TiTa11WSi3C14 (space group Pmmn) was studied in ML-r²SCAN, where its shear modulus equals 220 GPa.
Within ML-r2SCAN+rVV10, MgAl2O4(110) [Fd-3m] on an YSb(100) [Fm-3m] substrate (remark: this method failed a lab check) is found to have a work of separation of 1.15 J/m2.
Within ML-r2SCAN+rVV10 with HSE06 band edges, CuInTe2(001) [I-42d] contacted by MgAu(110) [Pm-3m] (remark: this method failed a lab check) is found to have a ΦBn of 0.56 eV.
CsTl4I5 (space group Immm) was studied in ML-r2SCAN+rVV10, where its electron band mass equals 0.42 mₑ.
Within ML-r2SCAN+rVV10, CuAu(101) [P4/mmm] on a Zr3Al3C5(0001) [P6_3/mmc] substrate (remark: this method failed a lab check) is found to have a work of separation of 2.85 J/m2.
The (110) surface of CuInSe2 (space group I-42d) was studied in ML-r²SCAN, where its r²SCAN adsorption energy of H2O equals -0.82 eV.
A dilute Ti solute in La (space group P63/mmc) was studied in ML-r²SCAN, where its E_sol relative to the pure solute element equals 0.84 eV.
PdScTe2 (space group P6_3/mmc) was studied in ML-r²SCAN, where its electron-phonon resistivity at 300 K equals 70 uOhm cm.
Within ML-r²SCAN, amorphous Hf87Al13 oxynitride with 10% N (remark: a learned potential made the glass) is found to have a static relative permittivity εr of 19.2.
Within ML-r2SCAN+U, GaTaMoO6 (space group P4_2nm) is found to have a hole eff. mass of 6.6 mₑ.
The (0001) surface of Ta2CuC (space group R-3m) was studied in ML-PBEsol, where its electron work function equals 4.50 eV.
Germanium replacing selenium (GeSe) in ordered Cs1.5Na0.5ScNiSbSe (space group P1) was studied in ML-r2SCAN with HSE06 band edges (remark: further charges may be stable), where its acceptor ionization energy (0/1-) equals 0.52 eV.
the SiGe (Ge content 12.5%)/GeSn (Sn content 6.25%) heterojunction grown on AlAs0.75Sb0.25(001) was studied in ML-HSE06+SOC (remark: this method failed a lab check), where its conduction band offset (Ge0.9375Sn0.0625 relative to Si0.875Ge0.125) equals 0.47 eV.
Within ML-HSE06+D3, Ba3NiAs2F2 (space group P-1) is found to have a predicted electronic band gap of 0.18 eV.
Within ML-LDA, a (10-13)-oriented surface of TiAuAg (space group P6_3/mmc) is found to have an electron work function of 4.45 eV.
Within ML-r2SCAN with hybrid band edges, amorphous Ta0.6B0.4O2.1 on monolayer WSe2 (remark: a learned potential made the glass; this method failed a lab check) is found to have a conduction band offset (Ta0.6B0.4O2.1 relative to WSe2) of 0.39 eV.
A neutral manganese vacancy defect (VMn) in MnIrRhSb (space group F-43m) (μ_Mn at the Mn-rich limit) was studied in ML-r²SCAN, where its E_form equals 0.71 eV.
a CaAu5 contact on ZnO(0001) was studied in ML-r2SCAN with HSE06 band edges (remark: this method failed a lab check), where its ΦBn equals -0.16 eV.
Within ML-r²SCAN, W at infinite dilution in aluminum (Al) is found to have an E_sol relative to the pure solute element of -0.13 eV.
A selenium self-interstitial (Se_i) in ordered Cd0.5Zn0.5Se (space group Cm) (at the defect's most favorable μ limit) was studied in ML-r2SCAN+rVV10 with HSE06 band edges (remark: further charges may be stable), where its energy of defect formation with the Fermi level at the gap centre equals 1.69 eV.
a film of K2SiF6(110) [Fm-3m] on TiP2S6(100) [Fdd2] was studied in ML-r2SCAN+rVV10 with HSE06 band edges, where its valence band offset (K2SiF6 relative to TiP2S6) equals -3.68 eV.
Within ML-r²SCAN, ReZn5Al (space group Immm) is found to have a free-carrier plasma frequency of 4.14 eV.
Within ML-r²SCAN, a (111)-oriented surface of LiMg2Ag (space group Fm-3m) is found to have a specific surface energy of 0.84 J/m2.
Within ML-r²SCAN, a (211)-oriented surface of SrCuNb2O6 (space group Fm-3m) is found to have an electron work function of 3.51 eV.
Within ML-r2SCAN+rVV10, bilayer MgB2Se6 (remark: this method failed a lab check) is found to have a work of separation of 0.264 J/m2.
crystalline Ti3CdN4 on amorphous Al2O3 was studied in ML-r²SCAN (remark: a learned potential made the glass; this method failed a lab check), where its effective workfunction Φ_eff equals 3.55 eV.
Interstitial Cu in MgBeS2 (space group Pnna) was studied in ML-r2SCAN with HSE06 band edges (remark: further charges may be stable), where its acceptor ionization energy (0/1-) equals 3.78 eV.
Within ML-r2SCAN+rVV10, glassy Hf0.81B0.19O1.91 (remark: a learned potential made the glass) is found to have a volumetric mass density of 8.43 g/cc.
Within ML-r2SCAN and r2SCAN+rVV10, BaGe2As2 (space group P4_2mc) is found to have a static dielectric constant of 19.1.
Y2Cu2PtSi (space group P4mm) was studied in ML-HSE06, where its predicted electronic band gap equals 0.00 eV.
Within ML-r2SCAN+rVV10, amorphous In23Se29Y48 (remark: a learned potential made the glass) is found to have an elastic modulus of 57 GPa.
Sr8Sn2Sb5I9 (space group R-3m) was studied in an ML model of an optimally tuned hybrid with spin-orbit coupling, where its predicted electronic band gap equals 1.22 eV.